Surrogate-model predictions

Q: What does ML-estimated r²SCAN+rVV10 give for TmTl(110) deposited on Ru<sub>2</sub>Si(100)?
A: The separation work is 3.65 J/m^2.

Task: estimate the ML-estimated r²SCAN+rVV10 result for YPt<sub>2</sub>(110) deposited on LaMg<sub>3</sub>(100).
Answer: separation work 3.1 J/m^2

Task: estimate the ML-estimated r²SCAN+rVV10 result for HfRu(111) deposited on bismuth telluride (0001) (remark: this method failed a lab check: work of separation).
Answer: separation work 2.31 J/m^2

Q: What does ML-estimated r²SCAN+rVV10 give for nickel monoaluminide (110) deposited on RbSmSe<sub>2</sub>(10-14) (remark: this method failed a lab check: work of separation)?
A: The separation work is 0.67 J/m^2.

Q: What does ML-estimated r²SCAN+rVV10 give for trinickel diselenide (10-11) deposited on Mg<sub>2</sub>NF(001) (remark: this method failed a lab check: work of separation)?
A: The separation work is 1.29 J/m^2.

Task: estimate the ML-estimated r²SCAN+rVV10 result for Zr<sub>3</sub>Al<sub>3</sub>C<sub>5</sub>(0001) deposited on ScAlN<sub>2</sub>(100) [wurtzite (11-20)] (remark: this method failed a lab check: work of separation).
Answer: separation work 2.5 J/m^2

Task: estimate the ML-estimated r²SCAN+rVV10 result for tantalum diboride (10-11) deposited on scandium digermanide (010).
Answer: separation work 2.27 J/m^2

Task: estimate the ML-estimated r²SCAN+rVV10 result for lithium sulfide (111) deposited on calcium fluoride (110).
Answer: separation work 0.65 J/m^2

Q: What does ML-estimated r²SCAN+rVV10 give for HoRh(111) deposited on NaInSe<sub>2</sub>(10-14) (remark: this method failed a lab check: work of separation)?
A: The separation work is 1.66 J/m^2.

Task: estimate the ML-estimated r²SCAN+rVV10 result for Pm-3m BaNbO3(100) on I4/mmm Ba3In2O6(001) (remark: this method failed a lab check: work of separation).
Answer: separation work 3.12 J/m^2

Q: What does ML-estimated r²SCAN+rVV10 give for strontium disulfide (112) deposited on lutetium nitride (100)?
A: The separation work is 0.77 J/m^2.

Q: What does ML-estimated r²SCAN+rVV10 give for MnIr(110) deposited on Pt<sub>6</sub>Si<sub>5</sub>(001)?
A: The separation work is 3.96 J/m^2.

Task: estimate the ML-estimated r²SCAN+rVV10 result for Fd-3m NdPt2(110) on Ia-3 Dy2O3(110) (remark: this method failed a lab check: work of separation).
Answer: separation work 1.91 J/m^2

Task: estimate the ML-estimated r²SCAN+rVV10 result for I4/mcm V5Si3(100) on P63/mmc Tc(0001).
Answer: separation work 5.16 J/m^2

Task: estimate the ML-estimated r²SCAN+rVV10 result for Tl(0001) on CaZrO3(001) (orthorhombic perovskite structure) (remark: this method failed a lab check: a work of adhesion's change between two substrates).
Answer: ideal work of separation (W<sub>sep</sub>) 0.52 J/m^2

Q: What does ML-estimated r²SCAN+rVV10 give for palladium(111) deposited on strontium metaantimonate (11-20) (remark: this method failed a lab check: work of separation)?
A: The separation work is 1.44 J/m^2.

Q: What does ML-estimated r²SCAN+rVV10 give for TaRu(111) deposited on zinc hexafluorostannate (01-12) (remark: this method failed a lab check: work of separation)?
A: The separation work is 2.65 J/m^2.

Task: estimate the ML-estimated r²SCAN+rVV10 result for rubidium calcium fluoride (110) deposited on K<sub>2</sub>PtS<sub>2</sub>(011).
Answer: separation work 0.45 J/m^2

Q: What does ML-estimated r²SCAN+rVV10 give for Pmmn Ag3Sn(100) on P63/mmc ZrNi3(10-11)?
A: The separation work is 3.18 J/m^2.

Q: What does ML-estimated r²SCAN+rVV10 give for Pm-3m CoAl(110) on Pnma La2TiO5(100) (remark: this method failed a lab check: work of separation)?
A: The separation work is 1.52 J/m^2.

Q: What does ML-estimated r²SCAN+rVV10 give for cadmium(0001) deposited on PtIn<sub>2</sub>(110)?
A: The separation work is 1.34 J/m^2.

Q: What does ML-estimated r²SCAN+rVV10 give for ZrW<sub>2</sub>(110) deposited on RbErS<sub>2</sub>(10-11) (remark: this method failed a lab check: work of separation)?
A: The separation work is 1.53 J/m^2.

Q: What does ML-estimated r²SCAN+rVV10 give for Fm-3m ThN(100) on P63/mmc YCuO2(10-10) (remark: this method failed a lab check: work of separation)?
A: The separation work is 1.79 J/m^2.

Q: What does ML-estimated r²SCAN+rVV10 give for C2221 Y3TaO7(100) on Im-3 IrAs3(110)?
A: The separation work is 0.96 J/m^2.